Calculated results with some random noise added

We ran approximate HSE06 on the C_O-Ti_Hf pair in polar orthorhombic HfO2 and found that its thermodynamic -2/-3 level above the valence band is 5.21 eV.